MgInO₂ (Pnnm) / ML-HSE06 with spin-orbit coupling where it matters, over all directions / electron effective mass m*: 0.45 mₑ
NdP₃O₉ (C222₁) / ML-r2SCAN+rVV10 / electron effective mass m*: 0.57 mₑ
WF₅ (P1̄) / ML-r2SCAN+rVV10 / electron effective mass m*: 12.5 mₑ
Cs₂RbMg₃H₉ (R3̄m) / ML-r2SCAN / electron effective mass m*: 0.46 mₑ